Estimates from a network trained on simulations (not first-principles results)

| Compound | Theory | Remark | Work of separation [J/m2] |
|---|---|---|---|
| Ca₃BiN(110)/tetragonal ZrO₂(100) stack | ML-r2SCAN+rVV10 | this method failed a lab check | 1.4 |
| Cr₂AlC(101̄0)/Ta₂Se(001) stack | ML-r2SCAN+rVV10 | this method failed a lab check | 0.7 |
| LaCuO₂(011̄2)/ZnTe(111)B stack | ML-r2SCAN+rVV10 | this method failed a lab check | 0.8 |
| Pt₂Si₃(0001)/Ag₂GeO₃(001) stack | ML-r2SCAN+rVV10 | this method failed a lab check | 2.8 |
| Fm-3m RbBr(100) on Pm-3m TlBr(110) | ML-r2SCAN+rVV10 | this method failed a lab check | 0.3 |
| TiAl(101)/MgSc₂S₄(110) stack | ML-r2SCAN+rVV10 | this method failed a lab check | 1.3 |
| Cmme Pb2OClF(001) on I4/mmm In(101) | ML-r2SCAN+rVV10 | this method failed a lab check | 0.5 |
| I41/amd Sn(100) on P4/nmm BaHBr(001) | ML-r2SCAN+rVV10 | this method failed a lab check | 0.3 |